compound; theory; shortest distance across [Å]
L12 VRh3(110) on monoclinic Te2O5(001); ML-r²SCAN+rVV10; 1.8
rutile IrO2(110) on rhombohedral BaSiF6(10-10); ML-r²SCAN+rVV10; 2.2
cubic antiperovskite Ca3PN(110) on cubic Si(110), lattice match 2; ML-r²SCAN+rVV10; 1.8
hexagonal Hf2S(0001) on hexagonal Pr(0001); ML-r²SCAN+rVV10; 2.9
orthorhombic MoO3(100) on tetragonal CaMoO4(001); ML-r²SCAN+rVV10; 2.7
cubic ScPt3(111) on cubic PtSn2(111); ML-r²SCAN+rVV10; 2.6
P-3m1 PdTe2(0001) on Pnma SrRuO3(010), fit 3; ML-r²SCAN+rVV10; 2.5
hexagonal La(0001) on rhombohedral Ca2Pt3O8(0001); ML-r²SCAN+rVV10; 2.2
cubic KBr(100) on hexagonal WC(10-10); ML-r²SCAN+rVV10; 3.2
R-3m TlBiTe2(0001) on I4/mmm Bi2O2Te(101); ML-r²SCAN+rVV10; 2.8
Im-3m W(110) on Fm-3m NaCl(100); ML-r²SCAN+rVV10; 2.8
tetragonal ZnCN2(100) on cubic CdSe(110); ML-r²SCAN+rVV10; 2.3
tetragonal MgF2(110) on tetragonal SrS2(112); ML-r²SCAN+rVV10; 2.4
tetragonal FePd(001) on orthorhombic GeAsSe(001); ML-r²SCAN+rVV10; 2.4
cubic ThN(100) on tetragonal BaS3(001); ML-r²SCAN+rVV10; 2.7
Pmmm KAuO2(010) on F-43m CdS(100); ML-r²SCAN+rVV10; 2.4